However they are worded, all statements below give machine-learned estimates of the named method's results, not calculations or measurements. Some random noise has been added.

Evaluating the relaxed separation energy per unit area for the Ir(001)/scheelite-type LiYF4(112) interface after the addition of 6.4e14 atoms/cm² of Cr (remark: this method failed a lab check: a work of adhesion's change between two substrates) with surrogate r2SCAN+rVV10 gives 1.1 J/m².
For a system consisting of the first-neighbour pair formed by the Sc_i defect and a single N atom replacing O in Al2O3 (C2/m), the surrogate HSE06 binding energy (separated minus paired, all defects neutral) is 5.39 eV.
The table lists the surrogate r2SCAN segregation energy (dopant energy at the best interface site minus that inside the semiconductor) for Mg on the Si sublattice at an interface site in the amorphous SnO2/Si(001) stack (remark: an idealized interface; a learned potential made the glass) as -3.5 eV.
Modelling the interface between Sb(0001) and LaPO4(010) (monazite structure) containing S at a dose of 7.0e14 cm^-2 (remark: this method failed a lab check: a work of adhesion's change between two substrates) with surrogate r2SCAN+rVV10, one finds that the interfacial work of separation (both surfaces relaxed, impurity retained by the one that binds it more strongly) is 0.3 J/m2.
For substitutional Sn on the Si site at the Si(111) face beneath a layer of Ni2B (remark: an idealized interface), the surrogate r2SCAN dopant segregation energy is -0.3 eV.
Surrogate r2SCAN segregation energy for the vanadium interstitial at the plane of contact between HfC and SiGe(001) (remark: an idealized interface): -2.3 eV.
The surrogate HSE06 functional places the pair stabilization energy (energy saved by combining two neutral defects into a neutral complex) for the 1NN complex of the Au-on-Zn substitution with the Cl-on-S substitution in zinc-blende ZnS at 3.5 eV.
The surrogate r2SCAN value of the segregation energy per atom (most stable interface position minus a position inside the semiconductor) for the Mo3Si/Si(111) heterointerface hosting one Hf atom in an interstitial position (remark: an idealized interface) is -2.1 eV.
At the surrogate HSE06 level, the complex binding energy (sum of the two neutral formation energies minus that of the neutral pair) for the Pt_i defect next to the Y-on-B substitution in BN (F-43m) is 1.36 eV.
In surrogate HSE06, the pair binding strength (energy by which the neutral pair lies below its separate neutral constituents) associated with the nearest-neighbour configuration of an extra Sc atom between lattice sites and an interstitial vanadium atom in zinc-blende GaSb is 1.2 eV.
The surrogate HSE06 pairing energy (isolated neutral defects minus neutral pair, positive if bound) for the defect formed when the Zr vacancy captures one Cl atom in an interstitial position in ZrSiO4 is 7.2 eV.
